Estimated by a model fitted to DFT

- Fm-3m Al(111) on P63/m Si3N4(10-10): ML-predicted r²SCAN+rVV10 (remark: this method failed a lab check: work of separation) work of separation 2.25 J/m2
- Pm-3m TbHg(110) on P63/mmc BN(0001): ML-predicted r²SCAN+rVV10 (remark: this method failed a lab check: work of separation) work of separation 0.55 J/m2
- film of LaNi2 (111) [Fd-3m] on Hf5Si3 (0001) [P6_3/mcm]: ML-predicted r²SCAN+rVV10 work of separation 3.27 J/m2
- film of RbBr (100) [Fm-3m] on OsSb2 (101) [Pnnm]: ML-predicted r²SCAN+rVV10 work of separation 0.41 J/m2
- film of YAg (111) [Pm-3m] on Hf5Si3 (0001) [P6_3/mcm]: ML-predicted r²SCAN+rVV10 work of separation 2.76 J/m2
- film of Co2MnSi (111) [Fm-3m] on PtSn2 (111) [Fm-3m]: ML-predicted r²SCAN+rVV10 work of separation 2.69 J/m2
- Os (0001)/Ta2B (101) (CuAl2 type) stack: ML-predicted r²SCAN+rVV10 (remark: this method has passed no lab check, and failed one on pairs that react) work of separation 5.32 J/m2
- film of TiW (100) [Fd-3m] [bcc (100)] on Rb2HgO2 (001) [I4/mmm]: ML-predicted r²SCAN+rVV10 (remark: this method failed a lab check: work of separation) work of separation 2.31 J/m2